These calculated values have been blurred a little, so none is exact.

Applied to Hf on Al's site next to Hf on Al's site in θ-Al2O3 (C2/m), approximate DFT-HSE06 gives the (2+/+) CTL below the CBM as about 2.2 eV.
Our approximate DFT-HSE06 estimate of the Eb for neutral defects (> 0 is attractive) for the Al_Zr-Ca_Zr associate in monoclinic ZrO₂ (remark: the host may rearrange around Al_Zr–Ca_Zr(0); the host may rearrange around Ca_Zr(0)) is about 1.56 eV.
Modelling Sb for Si in plane 5 (site 1, with 4 Si as neighbours) at a contact of amorphous Ti0.50Si0.50 on Si, sample 14 with approximate r2SCAN (VASP, relaxed), one finds that the bulk-to-site segregation energy is -0.3 eV.
With approximate DFT-r2SCAN, the 3D migration energy barrier Em for interstitial Ag (Agᵢ) diffusion in zincblende AlAs (F4̄3m, cubic, q=+1) is 0.39 eV.
Approximate DFT-HSE06 puts the Eb for neutral defects (> 0 is attractive) for the Be_Ga-Fᵢ associate in wurtzite GaN (remark: Be_Ga–F_i can rearrange into a lower defect; F_i can rearrange into a lower defect) at 2.32 eV.
The solute–vacancy pair binding energy (negative = repulsive) for migration of the W_Cu–V_Cu pair in fcc Cu (Fm3̄m, cubic), according to approximate DFT-r2SCAN, is about 0.02 eV.
Applied to α-FeSi₂ on silicon(001), with interfacial N (remark: this method failed its lab check), approximate r2SCAN with HSE06 band edges gives the φBp as 1.09 eV.
In the approximate DFT-r2SCAN description of the Be_Ga-Ge_Ga associate in wurtzite GaN, the Eb for Be_Ga′ + Ge_Ga• → (Be_Ga–Ge_Ga)× (> 0 is attractive) is 0.48 eV.
For the Si_In-Oᵢ associate in c-In₂O₃, the approximate DFT-HSE06 metastable (0/-) CTL above the VBM is about 1.93 eV.
Result for interstitial Cu (Cuᵢ) diffusion in anatase TiO₂ (I4₁/amd, tetragonal, q=+1), approximate DFT-r2SCAN level, 3D migration energy barrier Em: 1.04 eV.
Approximate DFT-HSE06 (+/0) CTL below the CBM for the Ga_Si-V_Si associate in 4H-SiC (remark: Ga_Si–v_Si(+1) can rearrange into a lower defect; Ga_Si–v_Si(0) can rearrange into a lower defect; Ga_Si–v_Si can rearrange into a lower defect; at or just beyond a band edge in HSE06): about 3.22 eV.
For the Eb for EF = Ev + Eg/2 (> 0 is attractive) for the V_In-Hᵢ associate in c-In₂O₃ (remark: the host may rearrange around v_In–H_i(+1)), the approximate DFT-HSE06 value is about 1.30 eV.
The CBO (second layer − the first layer) that approximate HSE06+SOC assigns to the interface of In₀.₁₈₇₅Al₀.₈₁₂₅As with Al₀.₆₈₇₅Ga₀.₃₁₂₅As, strained to GaAs (001) is about 0.1 eV.
The approximate DFT-r2SCAN prediction for the (2+/+) CTL above the VBM of the Mg_Ge defect in α-quartz GeO₂ (P3₁21, trigonal) (remark: the host may rearrange around Mg_Ge(+1); the host may rearrange around Mg_Ge(+2)) is -1.0 eV.
The value we adopt for the approximate DFT-r2SCAN 3D migration energy barrier Em of migration of the Ti_W–V_W pair in bcc W (Im3̄m, cubic) is 1.6 eV.
The approximate DFT-r2SCAN functional places the solute–vacancy pair binding energy (negative = repulsive) for migration of the Ta_Ru–V_Ru pair in hcp Ru (P6₃/mmc, hexagonal) at about 0.15 eV.
Note that the approximate dielectric-dependent hybrid+SOC VBO (first layer − the second layer) for the interface of La₀.₅Bi₀.₅ScO₃ with barium titanate, strained to Ca₀.₅Pb₀.₅Zr₀.₇₅Ti₀.₂₅O₃ (001) is about 0.51 eV.
